Estimated by a model fitted to DFT

[ML-estimated HSE06] HfZrO4 in Pc, Zn_Zr substitution beside strontium at a hafnium site, an ordered alloy (remark: shallow levels aren't counted): +2/+1 level relative to the VBM = 0.39 eV
[ML-HSE06] β-Ga2O3, Ti occupying one Ga site and a single Sr atom replacing Ga on neighbouring sites (remark: shallow levels aren't counted): ε(+1/0) referenced to the valence band edge = 0.6 eV